Crystal	Space group	Case	Theory	Result
Re3TcC2	P63/mmc	-	ML-r2SCAN meta-GGA	compression modulus 367 GPa
Sc₆O	R3̄	(011̄2) face	ML-r2SCAN+rVV10	workfunction 3.28 eV
Sc₅ZrRu₆	Immm	-	ML-HSE06 hybrid DFT	estimated band-gap energy 0.00 eV
rhombohedral Sr₃P₂O₈(011̄5)/cubic C(100), lattice match 2	-	-	ML-r2SCAN+rVV10 with HSE06 band edges	valence band step from C to Sr₃P₂O₈ -2.48 eV
Sr₅Ir₃O₁₂	P6̄2m	(303̄2) face	ML-r2SCAN meta-GGA	E_surf 1.07 J/m²
plutonyl(VI) sulfate	C2/m	-	ML-HSE06 hybrid DFT	estimated band-gap energy 3.10 eV
KCuCdSiTe₄	Pnnn	-	ML-r2SCAN meta-GGA	r2SCAN electronic dielectric constant 7.49
Mg2AgIn	P4/mmm	-	ML-r2SCAN meta-GGA	E_f -0.15 eV per atom